Q: What does ML-r2SCAN give for hexagonal Cd2Cu2SbBi [P-6m2]?
A: The fraction of daylight transmitted by a 10-nm-thick film is 13.5 %.

Task: estimate the ML-r2SCAN result for hexagonal Pd4Te3 [P63/m].
Answer: fraction of daylight transmitted by a 10-nm-thick film 35.4 %

Task: estimate the ML-r2SCAN result for monoclinic Mg8Nb2Ag [C2/m].
Answer: fraction of daylight transmitted by a 10-nm-thick film 19.5 %

Q: What does ML-r2SCAN give for monoclinic Sc2VRuN3 [C2]?
A: The fraction of daylight transmitted by a 10-nm-thick film is 29.7 %.

Q: What does ML-r2SCAN give for tetragonal Sc9TiSn2 [P4/mmm]?
A: The fraction of daylight transmitted by a 10-nm-thick film is 32.7 %.

Task: estimate the ML-r2SCAN result for orthorhombic Y2RuB10 [Pbam].
Answer: fraction of daylight transmitted by a 10-nm-thick film 33.9 %

Task: estimate the ML-r2SCAN result for tetragonal LaRh2C2B [P4/mmm].
Answer: fraction of daylight transmitted by a 10-nm-thick film 27.1 %

Task: estimate the ML-r2SCAN result for orthorhombic CrNiPt [Imm2].
Answer: fraction of daylight transmitted by a 10-nm-thick film 13.2 %